Neither calculated nor measured, every value below is a machine-learned model's estimate of what the named method would find. Some random noise has been added.

Property: association energy (neutral defects, positive = bound); system: Al on Si's site next to Re on Si's site in α-quartz SiO2 (P3221); ML-DFT-HSE06 value: about 2.44 eV.
Property: association energy for neutral pair from neutral constituents (positive if bound); system: a gold–hafnium defect pair (Au<sub>Cu</sub>–Hf<sub>Cu</sub>) in cuprite (copper(I) oxide); ML-DFT-HSE06 value: 0.52 eV.
The value we adopt for the ML-DFT-HSE06 E_b (isolated defects minus complex) for neutral pair from neutral constituents of a Ni substitutional on Si paired with a vacancy on the Hf sublattice in zircon-type HfSiO4 is about 1.3 eV.
The binding energy (positive if they attract) (between neutral defects) that ML-DFT-HSE06 assigns to a ruthenium interstitial complexed with a hydrogen dopant on a nitrogen site in alpha-GaN is about 4.2 eV.
Using ML-DFT-HSE06, we find that the binding energy Eb (isolated defects minus complex) for neutral defects for interstitial B next to interstitial Cl in rutile SnO2 (P42/mnm) is 2.69 eV.
ML-DFT-HSE06 binding energy (neutral defects, energy released on pairing) for Zr on B's site next to interstitial Ti in h-BN (P63/mmc): 1.7 eV.
In this work, the E_bind (positive if bound) for neutral defects for a Ca-for-Zr substitution neighboring an Al-for-Zr substitution (Ca_Zr–Al_Zr) in monoclinic zirconium(IV) oxide at the ML-DFT-HSE06 level is 0.2 eV.
As for a pair made of Ca on the B site and Sb on the N site in cubic BN (F-43m, no. 216), the binding energy (positive if they attract) (between neutral defects) with ML-DFT-HSE06 comes out at -0.08 eV.
Going by ML-DFT-HSE06, the binding energy Eb (> 0 is attractive) for neutral pair from neutral constituents for interstitial Al neighboring substitutional N on the As site in zinc blende boron monoarsenide should be 2.8 eV.
For the 1NN complex of an added B atom on top of the layer with an extra Mo atom on the monolayer in 1L WSe2, ML-DFT-HSE06 gives the neutral binding energy (referenced to the two isolated neutral defects, positive if pairing is favoured) as 2.4 eV.
In ML-DFT-HSE06, the complex binding energy (positive means attraction) for neutral pair from neutral constituents associated with a nitrogen interstitial defect complexed with a sulfur interstitial defect in baddeleyite (ZrO$_{2}$) is about 2.6 eV.
Entry for a Zr–Pt defect pair (Zr(Ga)–Pt(Ga)) in beta-Ga2O3 (C2/m, No. 12): ML-DFT-HSE06 association energy (neutral pair from neutral constituents, energy released on pairing) = -0.14 eV.
The short answer is that the ML-DFT-HSE06 binding energy E_b for neutral pair from neutral constituents (energy released on pairing) for Ca on Si's site next to interstitial Pd in 3C-SiC (F-43m) is about 2.6 eV.
The complex binding energy (neutral pair from neutral constituents, energy cost of separating the pair) obtained with ML-DFT-HSE06 for a pair made of a Te atom occupying a S lattice site and a Cr atom occupying a Zn lattice site in cubic ZnS is about 0.4 eV.
